Formula  Functional  Remark  Result
film of P1̄ HZO (101) [baddeleyite (-101)] on P3₂21 silica (101̄0)  ML-r2SCAN+rVV10 with HSE06 band edges  -  conduction band lineup (HfZrO₄ measured from SiO₂) -1.49 eV
film of Fm3̄m hafnium oxide (110) on Fm3̄m holmium nitride (100), fit 2  ML-r2SCAN+rVV10 with HSE06 band edges  4f levels left out  conduction band lineup (HfO₂ measured from HoN) 2.27 eV
film of Ia3̄ lutetium oxide (100) on Amm2 potassium niobate (100)  ML-r2SCAN+rVV10 with HSE06 band edges  -  conduction band lineup (Lu₂O₃ measured from KNbO₃) 2.65 eV
film of P4₁2₁2 silica (100) on Fdd2 Sr₃P₄ (010)  ML-r2SCAN+rVV10 with HSE06 band edges  -  conduction band lineup (SiO₂ measured from Sr₃P₄) 1.84 eV
P42/mnm SnO2(110) on P-3m1 TiS2(0001), fit 2  ML-r2SCAN+rVV10 with HSE06 band edges  -  conduction band lineup (SnO₂ measured from TiS₂) -0.32 eV
P212121 GeF2(101) on Fd-3m Ge(111), fit 2  ML-r2SCAN+rVV10 with HSE06 band edges  -  conduction band lineup (GeF₂ measured from Ge) 1.61 eV
I41/amd NbBO4(110) on Fm-3m SrO(100)  ML-r2SCAN+rVV10 with HSE06 band edges  -  conduction band lineup (NbBO₄ measured from SrO) -3.63 eV
film of Pnma lanthanum yttrium oxide (100) on P4̄m2 HgCdTe₂ (100) [zincblende (110)], fit 2  ML-r2SCAN+rVV10 with HSE06 band edges  -  conduction band lineup (LaYO₃ measured from HgCdTe₂) 3.78 eV
film of Fm3̄m lead fluoride (111) on F4̄3m gallium arsenide (110)  ML-r2SCAN+rVV10 with HSE06 band edges  -  conduction band lineup (PbF₂ measured from GaAs) 0.78 eV
film of P6₃mc beryllium oxide (101̄0) on Pa3̄ MgSe₂ (100)  ML-r2SCAN+rVV10 with HSE06 band edges  -  conduction band lineup (BeO measured from MgSe₂) 4.00 eV
film of Pnnm calcium chloride (010) on P4/nmm tin monoxide (001)  ML-r2SCAN+rVV10 with HSE06 band edges  -  conduction band lineup (CaCl₂ measured from SnO) 2.93 eV
film of I4/m XeIF₇ (112) on Ia3̄ scandium oxide (110)  ML-r2SCAN+rVV10 with HSE06 band edges  -  conduction band lineup (XeIF₇ measured from Sc₂O₃) -2.21 eV